crystal & symmetry & case & method & E$_{f}$ [eV] \\
\hline
Mn$_{2}$Ge & Pnma & neutral point defect Vac$_{\mathrm{Mn}}$, Mn-rich & ML-DFT-r2SCAN & 0.69 \\
MnAlSb & Cmce & neutral point defect Vac$_{\mathrm{Al}}$, Al-rich & ML-r²SCAN+rVV10 & 0.99 \\
Ti$_{6}$ON$_{5}$ & C2/m & neutral point defect Vac$_{\mathrm{N}}$, N-rich & ML-DFT-r2SCAN & 3.21 \\
Sc2ZnB3As3 & Pm-3m & neutral vacancy on the zinc sublattice, Zn-rich & ML-DFT-r2SCAN & -0.48 \\
Ag2NbSbO6 & R-3 & neutral Ag vacancy, Ag-rich & ML-DFT-r2SCAN & 0.98 \\
Pr$_{3}$Pt$_{6}$Sb$_{5}$ & Pmmn & neutral point defect Vac$_{\mathrm{Pt}}$, Pt-rich & ML-DFT-r2SCAN & 0.50 \\
La2U3O12 & C2/c & neutral O vacancy, O-rich & ML-DFT-r2SCAN & 3.44 \\
GdCuW$_{2}$O$_{8}$ & P-1 & neutral point defect Vac$_{\mathrm{O}}$, O-rich & ML-DFT-r2SCAN & 4.83 \\